Machine-learning estimates for materials that may not exist

ML-r²SCAN+U gives Gd6Mg4CoNi6O20 (Cc) an estimated band gap of 2.90 eV. ML-r2SCAN meta-GGA predicts that intermetallic RhPd<sub>2</sub>Al<sub>4</sub> (Cmmm) has an estimated band gap of 0.00 eV. ML-r²SCAN+rVV10 gives barium bismuth fluoride (Ba<sub>5</sub>Bi<sub>3</sub>F) (I4/mcm) an estimated band gap of 0.53 eV. ML-r2SCAN meta-GGA predicts that NdHf<sub>5</sub>Ti<sub>4</sub>V<sub>2</sub>P<sub>8</sub> (P-3m1) (remark: 4f levels left out) has an estimated band gap of 0.00 eV.